Values estimated by a neural network for possibly hypothetical materials (not first-principles results):

According to ML-r2SCAN with HSE06 band edges, a N-for-Se substitution in ScAgSe2 (space group P-3m1) (remark: further charges may be stable) has a transition level above valence band (0/-1) of 0.0 eV.
According to ML-HSE06, O on P's site in PtAs3P2 (space group P1) (remark: further charges may be stable) has a transition level above valence band (0/-1) of 0.5 eV.
According to ML-r2SCAN with HSE06 band edges, a missing Al atom in Al4ZnAs4S (space group R3m) (remark: further charges may be stable) has a transition level above valence band (0/-1) of 0.6 eV.
At the ML-HSE06 level, a Ca-on-B antisite defect in dicalcium hexaborate (space group P21/c) (remark: further charges may be stable) shows a transition level above valence band (0/-1) of 1.4 eV.
At the ML-r2SCAN with HSE06 band edges level, a Ge-for-P substitution in CaP8 (space group P-1) (remark: further charges may be stable) shows a transition level above valence band (0/-1) of 0.2 eV.
According to ML-r2SCAN+rVV10 with HSE06 band edges, a Mg-for-Y substitution in NaYS2 (space group Cmcm) (remark: further charges may be stable) has a transition level above valence band (0/-1) of 0.6 eV.
According to ML-DD-RSH-CAM, a Cl-for-O substitution in dibarium magnesium disilicate (space group P-421m) (remark: further charges may be stable) has a transition level above valence band (0/-1) of 7.1 eV.
At the ML-HSE06 level, a C-for-N substitution in AlZnON (space group Pmc21) (remark: further charges may be stable) shows a transition level above valence band (0/-1) of 1.7 eV.
According to ML-HSE06, an Ag-on-Te antisite defect in AgYTe2 (space group R-3m) (remark: further charges may be stable) has a transition level above valence band (0/-1) of 1.0 eV.
At the ML-HSE06 level, a missing Mg atom in CdMgSr2As2Se (space group P2/m) (remark: further charges may be stable) shows a transition level above valence band (0/-1) of 0.2 eV.
At the ML-HSE06 level, a Se-for-Cl substitution in Bi2ErO4Cl (space group P4/mmm) (remark: further charges may be stable; 4f levels left out) shows a transition level above valence band (0/-1) of 1.1 eV.
At the ML-r2SCAN+rVV10 with HSE06 band edges level, a F-for-Se substitution in BaAsSe3 (space group P21/c) (remark: further charges may be stable) shows a transition level above valence band (0/-1) of 1.0 eV.
According to ML-DD-RSH-CAM, C on P's site in FeP4 (space group P21/c) (remark: further charges may be stable) has a transition level above valence band (0/-1) of 0.8 eV.
According to ML-HSE06, an Al-for-Ge substitution in ZrCaGeO5 (space group P-1) (remark: further charges may be stable) has a transition level above valence band (0/-1) of 1.1 eV.
At the ML-r2SCAN+rVV10 with HSE06 band edges level, an Al-on-As antisite defect in AlRb3As2 (space group P-1) (remark: further charges may be stable) shows a transition level above valence band (0/-1) of 0.7 eV.
At the ML-r2SCAN+rVV10 with HSE06 band edges level, a S-on-Zr antisite defect in ZrSeS (space group P-6m2) (remark: further charges may be stable) shows a transition level above valence band (0/-1) of 0.8 eV.
At the ML-r2SCAN with HSE06 band edges level, a N-for-O substitution in ZrCa3Si2O9 (space group P21/c) (remark: further charges may be stable) shows a transition level above valence band (0/-1) of 2.2 eV.
At the ML-HSE06 level, an O-for-Sb substitution in Sr3Ba3Sb2N2 (space group P63/mmc) (remark: further charges may be stable) shows a transition level above valence band (0/-1) of 1.3 eV.
According to ML-HSE06, a Na-on-Sb antisite defect in Na2Sb4O11 (space group R-3c) (remark: further charges may be stable) has a transition level above valence band (0/-1) of 1.5 eV.
At the ML-HSE06 level, a C-for-As substitution in Pt4Ti3As4 (space group I-42m) (remark: further charges may be stable) shows a transition level above valence band (0/-1) of 0.3 eV.
According to ML-r2SCAN with HSE06 band edges, Ca on Y's site in YF3 (space group P-3c1) (remark: further charges may be stable) has a transition level above valence band (0/-1) of 2.1 eV.
According to ML-DD-RSH-CAM, a Mg-for-Sc substitution in scandium pyrosilicate (space group Fd-3m) (remark: further charges may be stable) has a transition level above valence band (0/-1) of 1.5 eV.
At the ML-HSE06 level, a Si-for-As substitution in Sn2BeZnAs4 (space group I-4) (remark: further charges may be stable) shows a transition level above valence band (0/-1) of 0.1 eV.
According to ML-HSE06, interstitial Ti in TiNd2O5 (space group Cmcm) (remark: further charges may be stable; 4f levels left out) has a transition level above valence band (0/-1) of 4.5 eV.
According to ML-HSE06, a Zn-on-Al antisite defect in Al4Zn2Si5O18 (space group Cccm) (remark: further charges may be stable) has a transition level above valence band (0/-1) of 1.0 eV.
According to ML-r2SCAN with HSE06 band edges, interstitial H in Sb2(SO4)3 (space group P21/c) (remark: further charges may be stable) has a transition level above valence band (0/-1) of 3.2 eV.
At the ML-r2SCAN+rVV10 with HSE06 band edges level, an As-for-Te substitution in AlGaBaTe4 (space group P4/nbm) (remark: further charges may be stable) shows a transition level above valence band (0/-1) of 0.7 eV.
According to ML-HSE06, Dy on Hf's site in Ga2HfO5 (space group Cc) (remark: further charges may be stable; 4f levels left out) has a transition level above valence band (0/-1) of 0.8 eV.
At the ML-r2SCAN+rVV10 with HSE06 band edges level, a Li-for-Hg substitution in ordered Hg0.25Zn0.75Te (space group Pmn21) (remark: further charges may be stable) shows a transition level above valence band (0/-1) of 0.0 eV.
According to ML-r2SCAN+rVV10 with HSE06 band edges, a Sb-for-Cd substitution in ordered Cd0.5Zn0.5Se (space group I-42d) (remark: further charges may be stable) has a transition level above valence band (0/-1) of 1.9 eV.
According to ML-HSE06, a Mg-for-Sn substitution in Al2SnB2O6F2 (space group I41/amd) (remark: further charges may be stable) has a transition level above valence band (0/-1) of 4.8 eV.
According to ML-HSE06, Li on Zn's site in Zn2SnSe4 (space group I-4) (remark: further charges may be stable) has a transition level above valence band (0/-1) of 0.1 eV.